ML-r²SCAN+U predicts that BeCuO2 [Pca21] has an enthalpy of formation of -1.86 eV per atom.

ML-r²SCAN+rVV10 with HSE06 band edges predicts that the ZnO(11$\bar{2}$0)/GdTaO$_4$(11$\bar{1}$) heterojunction (remark: 4f levels left out) has a valence band discontinuity ΔE$_v$ (positive if higher in ZnO) of 0.58 eV.

ML-HSE06 predicts that K$_2$Ag$_2$ZrS$_4$ [P4$_2$/mcm] has an estimated E$_g$ of 2.87 eV.

ML-r²SCAN predicts that Sc$_2$Si$_3$Ge$_5$ [P$\bar{4}$m2] has an enthalpy of formation of -0.19 eV per atom.

ML-r²SCAN predicts that a SrBiGaTiO$_6$(010) slab [Pm] (from the bulk band edges) has an ionization energy of 6.47 eV.

ML-r²SCAN+rVV10 predicts that I41/amd Mo2N(101) on F-43m InAs(100) (remark: this method failed a lab check) has an interfacial work of separation of 3.36 J/m².

ML-r²SCAN gives AgSiF5 [C2/c] an estimated E$_g$ of 3.51 eV.

ML-r²SCAN gives V$_3$Mo$_3$Si$_2$ [Pmm2] a shear modulus of elasticity of 140 GPa.